These calculated values have been blurred a little, so none is exact

Calculations on Mg on Hf's site next to Zr on Hf's site in polar orthorhombic HfO2 with approximate HSE06 yield a E_C − ε(0/-2) of 4.78 eV.